Surrogate-model predictions

Task: estimate the surrogate r2SCAN result for migration of interstitial Ta in SiC (F-43m) (3C, charge +3).
Answer: diffusion barrier 2.02 eV